Machine-learning estimates, not calculations

| formula | symmetry | case | method | remark | result |
|---|---|---|---|---|---|
| 2H-WS2 | P63/mmc | Si on W's site next to interstitial H | ML-predicted HSE06 hybrid DFT | - | binding energy of the complex (Fermi energy at the valence band edge, positive = bound) 1 eV |
| monoclinic zirconium oxide | P2₁/c | S_O–N_O complex | estimated HSE06 hybrid DFT | shallow levels aren't counted | (+5/+3) charge transition level above the VBM 1.32 eV |
| cuprite dicopper oxide | - | Ta_Cu–F_O complex | ML-HSE06 hybrid DFT | - | binding energy of the complex ((F_O–Ta_Cu)⁰ formed from F_O⁻¹ + Ta_Cu⁺¹, positive = bound) 0.99 eV |
| 2H-WSe2 | P63/mmc | In on W's site next to Ta on W's site | ML-HSE06 hybrid DFT | - | binding energy of the complex ((In_W–Ta_W)⁻² formed from In_W⁻¹ + Ta_W⁻¹, positive = bound) -0.5 eV |